Every entry in this file is a machine-learned estimate of what the listed functional would return, not a calculated or measured result. Some random noise has been added.

For the Ba(110)/MoC(10-10) (tungsten carbide type) interface with aluminum at 2.00 monolayer coverage (remark: not checked against measurements), ML-r²SCAN gives the relaxed separation work (lower of the values for leaving the impurity on the film or on the substrate) as about 1.6 J m⁻².
Using ML-r²SCAN+rVV10, we find that the interfacial work of separation for Co(0001) on SiO2(101) (α-cristobalite structure) with 1.1e15 boron atoms per square centimetre trapped beneath the film (remark: this method failed a lab check: a work of adhesion's change between two substrates) is about 0.6 J m⁻².
Property: relaxed work of separation (impurity left on the energetically preferred surface); system: Sr-ended SrMoO3(001) (cubic perovskite type) covered first with 0.38 ML of nitrogen and then with In(101) (remark: not checked against measurements); ML-r²SCAN value: 0.9 J m⁻².
This section concerns an interface holding 1.88 ML of hydrogen between Sr(001) and ZrC(001) (rock salt type) (remark: not checked against measurements), whose work of separation after relaxation in ML-r²SCAN is about 0.74 J m⁻².
Applied to an interface holding 7.0 atoms of fluorine per square nanometre between Re(0001) and ZnO(10-10) (wurtzite type) (remark: not checked against measurements), ML-r²SCAN gives the work of separation (relaxed separated slabs minus the joined interface, per unit area, with the impurity on its preferred side) as 0.88 J m⁻².
System: a layer of Ag(111) on a substrate of HfO2(101) (tetragonal zirconia structure) with 1.3e15 atoms/cm² of zirconium sandwiched between them (remark: not checked against measurements); functional: ML-r²SCAN; relaxed separation work: 2.09 J m⁻².
ML-r²SCAN+rVV10 puts the relaxed work of adhesion for In(101)/RhSi(110) (FeSi type) with 6.5 chlorine atoms per square nanometre between film and substrate (remark: this method has passed no lab check, and failed one on pairs that react) at 0.83 J m⁻².
The interfacial work of separation for AlF3(10-10) (rhombohedral trifluoride type) covered first with fluorine at 0.38 monolayer coverage and then with Ti(0001) (remark: this method failed a lab check: a work of adhesion's change between two substrates), according to ML-r²SCAN+rVV10, is 1.0 J m⁻².
With the ML-r²SCAN functional, the work of separation (relaxed, with the impurity staying on whichever surface gives the lower energy) for NbN(001) (rock salt type) covered first with hydrogen at 13.4 atoms per nm² and then with Sn(100) (remark: not checked against measurements) works out to about 0.3 J m⁻².
Our ML-r²SCAN+rVV10 estimate of the work of separation for an interface holding carbon at a coverage of 0.93 ML between W(110) and NbO(110) (niobium monoxide type) (remark: this method has passed no lab check, and failed one on pairs that react) is 3.7 J m⁻².
The entry for the CoAl(110)/MoB2(01-12) (rhombohedral MoB2 type) boundary decorated with carbon impurities at 3.1e14 cm⁻² (remark: not checked against measurements) records the ML-r²SCAN impurity-modified work of separation as 2.95 J m⁻².
This section concerns TiN(001) in contact with PtSi(111) (MnP type) across an interface containing 7.5e14 sulfur atoms per square centimetre (remark: this method has passed no lab check, and failed one on pairs that react), whose separation energy per unit area (after relaxation, impurity kept on the side that minimizes the energy) in ML-r²SCAN+rVV10 is about 1.3 J m⁻².
As for PdCoO2(01-12) (delafossite type) coated with Rh(111), with 11.6 atoms of boron per square nanometre at the boundary (remark: not checked against measurements), the work of separation (relaxed separated slabs minus the joined interface, per unit area, with the impurity on its preferred side) with ML-r²SCAN comes out at 2.3 J m⁻².
